Rough figures, taken from calculations and perturbed at random

## cubic Y2O3, nearest-neighbour pair of a single Y vacancy and a single Ca atom replacing Y
approximate HSE06 results
remark: the host may rearrange around Ca_Y–v_Y(0); the host may rearrange around Ca_Y–v_Y(-1)
ε(0/-1) − E_V: 0.8 eV

## HfZrO4 [Pc], Zr vacancy, an ordered alloy
approximate HSE06 results
remark: v_Zr can rearrange into a lower defect
thermodynamic charge transition level (-2/-4) from the valence band: 2.45 eV

## α-quartz SiO2, B occupying one Si site adjacent to As on the Si sublattice
approximate HSE06 results
energy of the +1/0 transition above the valence band top: 0.33 eV

## 2H-MoS2 [P63/mmc], Mo vacancy
approximate HSE06 results
remark: v_Mo(-3) may not be converged
transition level above valence band (-2/-3): 1.09 eV

## α-Al2O3, F on O's site next to N on O's site
approximate HSE06 results
position of the +3/+2 level above the VBM: 0.57 eV

## monoclinic HfO2, Sn substituting for Hf with substitutional Lu on the Hf site as its nearest neighbour
approximate HSE06 results
-1/-3 level, VBM-referenced: 4.76 eV

## 2H-WS2, Ta_W-V_W complex
approximate HSE06 results
remark: Ta_W–v_W(-3) may not be converged
position of the -2/-3 level above the VBM: 1.11 eV

## monoclinic ZrO2 [P21/c], single Ge atom replacing Zr paired with a single O interstitial at nearest-neighbour distance
approximate HSE06 results
0/-2 thermodynamic level (from VBM): 2.15 eV

## wurtzite GaN, substitutional Zn on the Ga sublattice beside Mn at a Ga site
approximate HSE06 results
transition level for 0/-1 relative to the VBM: 1.47 eV

## 2H-WSe2, nearest-neighbour configuration of Cl at a site normally held by Se and one Re atom in place of a host W atom
approximate HSE06 results
(+2/+1) level measured from the valence band maximum: -0.02 eV

## beta-Si3N4 [P63/m], Al_Si-C_N pair
approximate HSE06 results
transition level for -1/-2 relative to the VBM: 2.58 eV

## bixbyite In2O3 [Ia-3], nearest-neighbor pair of a fluorine interstitial and substitutional hafnium on the indium sublattice
approximate HSE06 results
remark: Hf_In–F_i can rearrange into a lower defect
thermodynamic +1/0 level above the valence band: 0.68 eV

## tetragonal rutile SnO2, substitutional In on the Sn sublattice
approximate HSE06 results
thermodynamic charge transition level (0/-1) from the valence band: 0.59 eV

## beta-Ga2O3 [C2/m], Ca on Ga's site next to Fe on Ga's site
approximate HSE06 results
location of ε(0/-1) above the valence band edge: 0.88 eV

## hafnon, HfSiO4, silicon substituting for hafnium
approximate HSE06 results
transition level above valence band (+1/0): 0.79 eV

## w-AlN, vacancy on the N sublattice in the first coordination shell of the Ga-on-Al substitution
approximate HSE06 results
transition level above valence band (0/-1): 4.21 eV

## B4 ZnO, Ag on the Zn site
approximate HSE06 results
0/-1 ionization level above the VBM: 1.73 eV

## zinc-blende SiGe [F-43m], H_i interstitial, an ordered alloy
approximate HSE06 results
transition level above valence band (+1/-1): 0.92 eV

## InGaZnO4 [P2/m], missing In atom beside Zn on the Ga site, an ordered alloy
approximate HSE06 results
remark: Zn_Ga–v_In(-4) can rearrange into a lower defect; Zn_Ga–v_In(-4) may not be converged; Zn_Ga–v_In can rearrange into a lower defect
-3/-4 level relative to the VBM: 1.99 eV

## cubic diamond (C), first-neighbour pair formed by As substituting for C and the S_C substitutional defect
approximate HSE06 results
remark: As_C–S_C(+1) has rearranged away from the named sites; the host may rearrange around As_C–S_C(+1); As_C–S_C(0) has rearranged away from the named sites; the host may rearrange around As_C–S_C(0)
(+1/0) level measured from the valence band maximum: 2.56 eV